Surrogate-model predictions

garnet Y3Al5O12, interstitial Ru atom, q = 0
functional: ML-predicted r2SCAN
energy barrier for diffusion (excluding formation): 1 eV

wurtzite GaN, extra Be atom between lattice sites and the Sn_Ga substitutional defect side by side
functional: ML-predicted HSE06
binding energy for E_F pinned at mid-gap: -1.06 eV

zinc-blende ZnTe, Br on Te's site next to Si on Zn's site
functional: ML-predicted HSE06
remark: shallow levels aren't counted
+3/+1 thermodynamic level (from VBM): 0.56 eV

bixbyite In2O3, Sn at an In site beside substitutional Mn on the In sublattice
functional: ML-HSE06
remark: shallow levels aren't counted
transition level for +3/+2 relative to the VBM: 0.2 eV

rutile GeO2, nearest-neighbor pair of a H atom at an interstitial site and Se substituting for O
functional: ML-estimated HSE06
remark: shallow levels aren't counted
thermodynamic charge transition level (+2/+1) from the valence band: 0.57 eV

polar orthorhombic HfO2, substitutional Nb on the Hf sublattice next to an O_i interstitial
functional: ML-HSE06
binding energy in the neutral charge state: 1.27 eV

hafnon, HfSiO4, Be in place of one Si atom next to Ti on the Hf site
functional: ML-HSE06
binding energy (positive if they attract) (Be_Si(0) + Ti_Hf(0) → Be_Si–Ti_Hf(0)): 0.44 eV

rutile TiO2, P atom occupying a Ti site beside N substituting for O
functional: estimated HSE06
remark: shallow levels aren't counted
ε(+4/0) referenced to the valence band edge: 1.64 eV

zinc-blende InP, single Al atom replacing In as a nearest neighbour of C on the P sublattice
functional: estimated HSE06
energy released by the reaction Al_In(0) + C_P(-1) → Al_In–C_P(-1): -0.08 eV

germanium, Mn in interstitial configuration in charge state +2
functional: ML-predicted HSE06
energy barrier for diffusion (excluding formation): 0.54 eV

YOF, mobile interstitial As in the -1 charge state, rhombohedral
functional: ML-HSE06
migration barrier: 1.63 eV

LaAlO3, Si(i)(+4), rhombohedral
functional: surrogate r2SCAN
migration barrier: 2.58 eV

beta-Ga2O3, W_Ga substitutional defect and the N-on-O substitution on neighbouring sites
functional: ML-HSE06
binding energy of the pair in charge state +2: 1.51 eV

zircon, ZrSiO4, Mo on Zr's site next to a vacancy of Zr
functional: estimated HSE06
binding energy of the +2 complex: -0.03 eV

hexagonal La2O3, C on La's site next to a vacancy of O
functional: surrogate HSE06
remark: shallow levels aren't counted
position of the -2/-3 level above the VBM: 4.02 eV

zinc-blende GaP [F-43m], complex of Al at a Ga site and a Ca_Ga substitution
functional: ML-HSE06
binding energy (positive if they attract) (Al_Ga(0) + Ca_Ga(-1) → Al_Ga–Ca_Ga(-1)): 0.02 eV

α-quartz SiO2, Ga occupying one Si site and the H interstitial on neighbouring sites
functional: ML-HSE06
binding energy associated with Ga_Si(-1) + H_i(+1) → Ga_Si–H_i(0): 1.81 eV

diamond cubic Si, single Si interstitial next to Y substituting for Si
functional: surrogate HSE06
remark: shallow levels aren't counted
+1/-1 level, VBM-referenced: 1.14 eV

wurtzite AlN, S occupying one N site with one Li atom in an interstitial position as its nearest neighbour
functional: ML-HSE06
energy gain upon S_N(0) + Li_i(+1) → S_N–Li_i(+1): 0.26 eV

cuprite Cu2O, N on O's site next to interstitial F
functional: ML-estimated HSE06
reaction energy gain for N_O(-1) + F_i(-1) → N_O–F_i(-2): -0.58 eV

ZrO2, As_O–V_O complex in the -1 charge state, monoclinic
functional: estimated r2SCAN
migration energy: 2.91 eV

α-Al2O3, Si on Al's site next to interstitial K
functional: surrogate HSE06
remark: shallow levels aren't counted
transition level above valence band (+2/0): 6.19 eV

cubic Y2O3 [Ia-3], Cl on O's site next to P on O's site
functional: estimated HSE06
remark: shallow levels aren't counted
E(0/-1) − E_VBM: 5.27 eV

rock-salt MgO, nearest-neighbor pair of a manganese atom at an interstitial site and an arsenic atom occupying a magnesium site
functional: ML-HSE06
remark: shallow levels aren't counted
thermodynamic charge transition level (0/-1) from the valence band: 5.29 eV